Surrogate-model predictions

At the ML-estimated r2SCAN+rVV10 level, tetragonal SrNb₄O₆(001) on hexagonal lithium peroxide (101̄2) (remark: this method failed a lab check: work of separation) shows an interfacial work of separation of 1.53 J/m^2.

According to ML-estimated r2SCAN+rVV10, trigonal silicon ditelluride (0001) on tetragonal molybdenum disilicide (101) has an interfacial work of separation of 1.15 J/m^2.

At the ML-estimated r2SCAN+rVV10 level, orthorhombic Y₃TaO₇(010) on tetragonal Sr₂ZnN₂(001) shows an interfacial work of separation of 1 J/m^2.

According to ML-estimated r2SCAN+rVV10, I4/mmm TiGa3(112) on Fm-3m ScAs(100) has an interfacial work of separation of 1.41 J/m^2.

According to ML-estimated r2SCAN+rVV10, rhombohedral boron subphosphide (0001) on orthorhombic strontium carbonate (001) has an interfacial work of separation of 0.8 J/m^2.

At the ML-estimated r2SCAN+rVV10 level, tetragonal CoPt(100) on rhombohedral potassium lutetium sulfide (101̄4) (remark: this method failed a lab check: work of separation) shows an interfacial work of separation of 1.33 J/m^2.

At the ML-estimated r2SCAN+rVV10 level, cubic niobium monoxide (110) on orthorhombic calcium chloride (110) (remark: this method failed a lab check: work of separation) shows an interfacial work of separation of 0.92 J/m^2.

According to ML-estimated r2SCAN+rVV10, cubic Laves phase PrPt₂(110) on trigonal tantalum hemicarbide (0001) has an interfacial work of separation of 4.27 J/m^2.

According to ML-estimated r2SCAN+rVV10, hexagonal potassium antimonide (101̄0) on tetragonal AlInAs₂(100) [zincblende (110)] has an interfacial work of separation of 0.42 J/m^2.

According to ML-estimated r2SCAN+rVV10, Ce(111) on CaZrO3(001) (orthorhombic perovskite structure) (remark: this method failed a lab check: a work of adhesion's change between two substrates) has an interfacial work of separation of 1.64 J/m^2.

At the ML-estimated r2SCAN+rVV10 level, Fm-3m Ni(100) on R-3m Bi4Te3(01-15) (remark: this method failed a lab check: work of separation) shows an interfacial work of separation of 2.42 J/m^2.

According to ML-estimated r2SCAN+rVV10, γ′-Cu₃Al(001) on monoclinic magnesium metavanadate (001) (remark: this method failed a lab check: work of separation) has an interfacial work of separation of 0.96 J/m^2.

According to ML-estimated r2SCAN+rVV10, monoclinic zinc metasilicate (100) on rhombohedral LiRhO₂(0001) has an interfacial work of separation of 2.24 J/m^2.

According to ML-estimated r2SCAN+rVV10, cubic indium arsenide (110) on cubic beryllium sulfide (110) has an interfacial work of separation of 0.22 J/m^2.

According to ML-estimated r2SCAN+rVV10, β-Mo₂N(100) on hexagonal LaCu₂(101̄0) has an interfacial work of separation of 3.22 J/m^2.

According to ML-estimated r2SCAN+rVV10, cubic nickel monoaluminide (110) on orthorhombic dicobalt silicide (101) has an interfacial work of separation of 4.22 J/m^2.

According to ML-estimated r2SCAN+rVV10, monoclinic Ba₂ZnO₃(001) on chalcopyrite magnesium germanium arsenide (100) has an interfacial work of separation of 1.36 J/m^2.

At the ML-estimated r2SCAN+rVV10 level, tetragonal tetrapalladium sulfide (100) on tetragonal PdHg(101) shows an interfacial work of separation of 2.75 J/m^2.

At the ML-estimated r2SCAN+rVV10 level, Pm-3m VTc(111) on P63mc Ru7B3(0001) shows an interfacial work of separation of 5.54 J/m^2.

At the ML-estimated r2SCAN+rVV10 level, Fm-3m Au(100) on Fd-3m ZrMo2(111) shows an interfacial work of separation of 4.06 J/m^2.

According to ML-estimated r2SCAN+rVV10, Ca(001) on LiTaO3(11−20) (lithium niobate structure) (remark: this method failed a lab check: a work of adhesion's change between two substrates) has an interfacial work of separation of 1.59 J/m^2.

According to ML-estimated r2SCAN+rVV10, I41/amd NbBO4(110) on P-1 CaGe2O5(100) has an interfacial work of separation of 1.02 J/m^2.

According to ML-estimated r2SCAN+rVV10, tetragonal AgLaOS(102) on rock-salt magnesium oxide (100) has an interfacial work of separation of 0.83 J/m^2.

According to ML-estimated r2SCAN+rVV10, antimony(0001) deposited on Mo-terminated rhombohedral MoB2-type molybdenum diboride (0001) (remark: this method has passed no lab check, and failed one on pairs that react) has an interfacial work of separation of 2.03 J/m^2.

At the ML-estimated r2SCAN+rVV10 level, cubic cadmium selenide (100) on orthorhombic barium zinc oxysulfide (010) shows an interfacial work of separation of 0.54 J/m^2.

According to ML-estimated r2SCAN+rVV10, tetragonal CuMnAs(100) on rhombohedral RbSmSe₂(0001) (remark: this method failed a lab check: work of separation) has an interfacial work of separation of 0.29 J/m^2.

At the ML-estimated r2SCAN+rVV10 level, hexagonal niobium diselenide (0001) on cubic MgRh₂O₄(111) (remark: this method failed a lab check: work of separation) shows an interfacial work of separation of 1.51 J/m^2.

At the ML-estimated r2SCAN+rVV10 level, cubic iron(111) on cubic zinc selenide (111)A (remark: this method failed a lab check: work of separation) shows an interfacial work of separation of 1.71 J/m^2.

According to ML-estimated r2SCAN+rVV10, titanium disilicide (010) (Cmcm) on rhombohedral KLaO₂(101̄4) (remark: this method failed a lab check: work of separation) has an interfacial work of separation of 0.96 J/m^2.

At the ML-estimated r2SCAN+rVV10 level, tetragonal thulium oxyiodide (001) on hexagonal SrCuAs(101̄0) shows an interfacial work of separation of 0.48 J/m^2.

At the ML-estimated r2SCAN+rVV10 level, tetragonal PaAs₂(001) on tetragonal copper cadmium germanium selenide (001) (remark: this method failed a lab check: work of separation) shows an interfacial work of separation of 1.17 J/m^2.

According to ML-estimated r2SCAN+rVV10, potassium(110) deposited on orthorhombic perovskite-type yttrium orthoaluminate (100) (remark: this method failed a lab check: a work of adhesion's change between two substrates) has an interfacial work of separation of 0.57 J/m^2.